Estimated by a model fitted to DFT

crystal, system, theory, remark, result
3C-silicon carbide, complex of a missing C atom and Si-site Sc (v_{C}–Sc_{Si}), estimated HSE06 hybrid DFT, shallow levels aren't counted, (+1/0) charge transition level above the VBM 1.65 eV
baddeleyite-type hafnia, complex of interstitial Li and interstitial K (Li_{i}–K_{i}), ML-HSE06 hybrid DFT, shallow levels aren't counted, (+2/0) charge transition level above the VBM 5.07 eV